These calculated values have been blurred a little, so none is exact

crystal & space group & case & functional & remark & result \\
\hline
ferroelectric orthorhombic HfO$_{2}$ & - & Ta$_\text{Hf}$-Sc$_\text{Hf}$ complex & approximate HSE & - & charge-state transition level (2−/−) referenced to the VBM 5.7 eV \\
4H-CSi & P6$_{3}$mc & C$_\text{i}$-P$_\text{Si}$ complex & approximate HSE & - & charge-state transition level (+/2+) referenced to the VBM 1.25 eV \\
InP & - & P$_\text{In}$ & approximate HSE & - & charge-state transition level (+/2+) referenced to the VBM 0.86 eV \\
Si & - & diffusion of interstitial molybdenum, net charge 0 & approximate HSE & At the highest saddle the closed shell isn't the lowest electronic state; If the spin changes on the way, to 2 unpaired electrons, the barrier in r2SCAN could be as low as 2.26 eV; If the spin changes on the way, to 2 unpaired electrons, the barrier in HSE06 could be as low as 2.20 eV; If the spin changes on the way, to 4 unpaired electrons, the barrier in r2SCAN in the smaller cell could be as low as 2.32 eV & migration energy (E$_{m}$) for three-dimensional transport 2.54 eV \\
orthorhombic N$_{2}$OSi$_{2}$ & - & diffusion of interstitial copper, net charge 0, unpaired electrons: 1 & approximate HSE & - & migration barrier height along [0 0 1] 0.61 eV \\
zinc blende BN & - & V$_\text{N}$-mediated As$_\text{N}$ diffusion, singly positive & approximate r²SCAN & - & migration energy (E$_{m}$) for three-dimensional transport 7.62 eV \\
GaN & - & V$_\text{Ga}$ & approximate HSE & - & charge-state transition level (3−/2−) referenced to the VBM 1.8 eV \\
low quartz (O$_{2}$Si) & - & Na$_\text{i}$-Mg$_\text{Si}$ complex & approximate HSE & - & charge-state transition level (−/0) referenced to the VBM 2.54 eV \\
HfO$_{4}$Zr & Pc & Ga$_\text{Hf}$-Al$_\text{Hf}$ complex, alloy with ordered site occupancy & approximate HSE & the host may rearrange around Al_Hf–Ga_Hf(0) & binding energy of the complex for Al$_\text{Hf}^{×}$ + Ga$_\text{Hf}^{×}$ -> (Al$_\text{Hf}$-Ga$_\text{Hf}$)$^{×}$ (> 0 is attractive) 1.8 eV \\
α-Al$_{2}$O$_{3}$ & R-3c & Ca$_\text{Al}$-C$_\text{O}$ complex & approximate HSE & - & charge-state transition level (−/+) referenced to the VBM 4.07 eV \\
β-Ga$_{2}$O$_{3}$ & - & diffusion of interstitial antimony, net charge +5 & approximate r²SCAN & r2SCAN's barrier changed by +0.42 eV from the smaller supercell to the larger, so it may not be converged in the cell's size; In r2SCAN a form with the displaced host atom further from the guest, or the host further rearranged, lies up to 0.7 eV below the lowest compact form; The r2SCAN search in 90 sites also met a path whose top is at only about 1.3 eV & migration barrier height along [0 0 1] 1.62 eV \\
2H-MoS$_{2}$ & P6$_{3}$/mmc & V$_\text{Mo}$-F$_\text{S}$ complex & approximate HSE & v_Mo(-3) may not be converged & binding energy of the complex for Fermi energy at the conduction band edge (> 0 is attractive) 2.13 eV \\